Estimates, from a fitted model

Panel (b): RbRu2As2, room-temperature ML-estimated Debye temperature 199 kelvin.
Thanks — so PtSb1.6Sn0.4 has an ML-estimated characteristic Debye temperature of 319 kelvins, right?